amorphous Si-Ti-Y-O-N (cation ratio Si:Ti:Y = 65:29:6, N/(N+O) = 0.31) was studied in an ML model of a learned potential, where its density (d) equals 3.13 g/cc. amorphous Ge–Si–Sb–Se–S (8 at.% Ge, 13 at.% Si, 12 at.% Sb, 31 at.% Se and 36 at.% S) was studied in an ML model of a learned potential, where its density (d) equals 3.24 g/cc.